A fitted model's guesses for real and hypothetical materials:

When migration of the boron vacancy in B$_4$Pd$_4$Tm (P4$_2$/nmc) (path: the easiest) is calculated with ML-r²SCAN on a learned potential's paths, the migration barrier is 1.3 eV.

When tantalum hopping between interstitial positions in RuTa (P4/mbm) (path: the easiest) is calculated with ML-r²SCAN on a learned potential's paths, the migration barrier is 0.5 eV.